Within ML-r2SCAN meta-GGA, Ga3Ca5 (space group #140) is found to have a fraction of incident sunlight absorbed by an opaque specimen of 39 %.

Sr2ZnSi (space group P21/m) was studied in ML-r2SCAN meta-GGA, where its fraction of incident sunlight absorbed by an opaque specimen equals 54 %.

Within ML-r2SCAN meta-GGA, CuNdBN (space group #129) is found to have a fraction of incident sunlight absorbed by an opaque specimen of 43 %.

Be3Sc4Si5 (space group #187) was studied in ML-r2SCAN meta-GGA, where its fraction of incident sunlight absorbed by an opaque specimen equals 48 %.

La2Ir3AuSb4 (space group P-4m2) was studied in ML-r2SCAN meta-GGA, where its fraction of incident sunlight absorbed by an opaque specimen equals 49 %.

Within ML-r2SCAN meta-GGA, Al2W3GeSi3 (space group #5) is found to have a fraction of incident sunlight absorbed by an opaque specimen of 54 %.

Mo2Pd3In (space group C2/m) was studied in ML-r2SCAN meta-GGA, where its fraction of incident sunlight absorbed by an opaque specimen equals 36 %.

AuRhPd2CuZr4 (space group #147) was studied in ML-r2SCAN meta-GGA, where its fraction of incident sunlight absorbed by an opaque specimen equals 41 %.

Within ML-r2SCAN meta-GGA, Mn2PtNi (space group #4) is found to have a fraction of incident sunlight absorbed by an opaque specimen of 42 %.

Within ML-r2SCAN meta-GGA, Chevrel phase Mo6TmSe8 is found to have a fraction of incident sunlight absorbed by an opaque specimen of 60 %.

Within ML-r2SCAN meta-GGA, AlGa3Cu2Ni3Pd2Pt (space group Pmmm) is found to have a fraction of incident sunlight absorbed by an opaque specimen of 37 %.

Ga9Pt2Sr3 (space group #6) was studied in ML-r2SCAN meta-GGA, where its fraction of incident sunlight absorbed by an opaque specimen equals 39 %.

Ba3Rh3Pd (space group #148) was studied in ML-r2SCAN meta-GGA, where its fraction of incident sunlight absorbed by an opaque specimen equals 49 %.

CuRh3Hf4 (space group #25) was studied in ML-r2SCAN meta-GGA, where its fraction of incident sunlight absorbed by an opaque specimen equals 43 %.

Al6Ag5Ca3 (space group #71) was studied in ML-r2SCAN meta-GGA, where its fraction of incident sunlight absorbed by an opaque specimen equals 33 %.

Ir2Sr13 (space group #2) was studied in ML-r2SCAN meta-GGA, where its fraction of incident sunlight absorbed by an opaque specimen equals 39 %.